# Learned estimates of DFT results for known or invented materials

We ran ML-r²SCAN on Ra6Ga2Te3O18 [Immm, orthorhombic] and found that its conduction-band effective mass is 0.28 m_0.

We ran ML-r2SCAN+rVV10 on the (1-10) surface of BaGe2Bi2S8 [P-1, triclinic] and found that its valence band maximum below the vacuum level is 5.82 eV.

We ran ML-r²SCAN on CsSi27Sb3 [P-31m, trigonal] and found that its heat of formation is 0.01 eV/atom.

When BaRuO4 [P21/c] is calculated with ML-HSE, the predicted band gap Eg is 2.56 eV.